Q: What does ML-r²SCAN give for tetragonal Hf4TiMnFe2Co5 [P4mm]?
A: The plasma frequency is 3.43 eV.